Surrogate-model predictions

With estimated r²SCAN+rVV10, we obtain for I4/mmm Ba2ZnN2(101) on I-42d AgInS2(110) a work of separation (WoS) of 0.57 J/m2.
With estimated r²SCAN+rVV10, we obtain for body-centered tetragonal In(110)/β-WP₂(021) a work of separation (WoS) of 1.37 J/m2.
Calculations on C2/m Ti8Se3(20-1) on Immm V3B4(001) with estimated r²SCAN+rVV10 yield a work of separation (WoS) of 4.97 J/m2.
Calculations on tetragonal K₂UO₄(001)/tetragonal CaHCl(001) with estimated r²SCAN+rVV10 yield a work of separation (WoS) of 0.17 J/m2.
Calculations on orthorhombic perovskite SrRuO₃(010)/B2 HoRh(110) with estimated r²SCAN+rVV10 yield a work of separation (WoS) of 4.51 J/m2.
Calculations on P-31m CaSb2O6(10-12) on I-42m Zr3GeO8(001) with estimated r²SCAN+rVV10 yield a work of separation (WoS) of 1.55 J/m2.
With estimated r²SCAN+rVV10, we obtain for hexagonal Hf(101̄1)/L21 Co₂MnSn(100) a work of separation (WoS) of 4.89 J/m2.
With estimated r²SCAN+rVV10, we obtain for cubic K₂Pt(111)/rhombohedral Ca₂AsI(0001) a work of separation (WoS) of 0.26 J/m2.